Estimates, from a fitted model

For each compound: ML-estimated coefficient of thermal expansion [10⁻⁶/K]; ML-estimated average volume per atom [Å³]; ML-estimated Debye temperature [K]
Sr0.75Pr0.25 (Fm-3m) | 21.6 48.8 142
TeS3 | 27.1 25.9 175
In0.32Ga0.68CuSe2 | 9.3 22.6 246
CaSm4Co2O10 | 10.1 12.28 438
I2O7 | 28.8 14.39 275
Ca2CdSi2O7 | 8.4 12.98 476
Lu2Zr2O7 | 9.0 12.80 500
Mg2CuH6 | 19.4 8.61 546